Surrogate-model predictions

According to ML-estimated r²SCAN+rVV10, ZnSb(010) [Pbca] with a Ta₂GaC(0001) [P6₃/mmc] overlayer (remark: this method failed a lab check: work of separation) has a work of separation of 2.7 J/m².
According to ML-estimated r²SCAN+rVV10, Ag₂BaSnSe₄(001) [I222] with a Ru(0001) [P6₃/mmc] overlayer (remark: this method failed a lab check: work of separation) has a work of separation of 2.1 J/m².
At the ML-estimated r²SCAN+rVV10 level, Sr₂Nb₂O₇(010) [Cmc2₁] with a GaN(110) [F4̄3m] overlayer shows a work of separation of 0.8 J/m².
At the ML-estimated r²SCAN+rVV10 level, Mo(111) [Im3̄m] with a SrPd₅(112̄1) [P6/mmm] overlayer shows a work of separation of 3.7 J/m².
According to ML-estimated r²SCAN+rVV10, P-6m2 TaN(11-20) on Fm-3m GeTe(110) (remark: this method failed a lab check: work of separation) has a work of separation of 1.9 J/m².
According to ML-estimated r²SCAN+rVV10, Ca₂Ta₂O₇(110) [Fd3̄m] with a Cu(100) [Fm3̄m] overlayer (remark: this method failed a lab check: work of separation) has a work of separation of 0.7 J/m².
According to ML-estimated r²SCAN+rVV10, Sb(0001) [R3̄m] with a NiSi(111) [Pnma] overlayer has a work of separation of 1.4 J/m².
At the ML-estimated r²SCAN+rVV10 level, RbTmS₂(101̄4) [R3̄m] with a Na₂PtO₂(011) [Immm] overlayer shows a work of separation of 0.6 J/m².
According to ML-estimated r²SCAN+rVV10, ZnS(110) [F4̄3m] with a CsO(010) [Immm] overlayer has a work of separation of 0.4 J/m².
At the ML-estimated r²SCAN+rVV10 level, SrSn(001) [Cmcm] with a ThRh₃(110) [Pm3̄m] overlayer shows a work of separation of 2.6 J/m².
At the ML-estimated r²SCAN+rVV10 level, rutile-structured TiO₂(100) with a K(110) overlayer (remark: this method failed a lab check: a work of adhesion's change between two substrates) shows a work of separation of 1.1 J/m².
According to ML-estimated r²SCAN+rVV10, Pd₂₀Te₇(112̄0) [R3̄] with an AlB₂(0001) [P6/mmm] overlayer has a work of separation of 3.5 J/m².
At the ML-estimated r²SCAN+rVV10 level, C(100) [Fd3̄m] with an AlInN₂(100) [Pmc2₁] [wurtzite (11-20)] overlayer shows a work of separation of 4.4 J/m².
According to ML-estimated r²SCAN+rVV10, R-3c AlF3(01-12) on F-43m BAs(110) has a work of separation of 0.7 J/m².
At the ML-estimated r²SCAN+rVV10 level, V₃B₂(110) [P4/mbm] with a LaZn₅(101̄0) [P6/mmm] overlayer shows a work of separation of 3.7 J/m².
According to ML-estimated r²SCAN+rVV10, R-3m KPrS2(10-14) on I-42m Cu2CdSnTe4(001) has a work of separation of 0.6 J/m².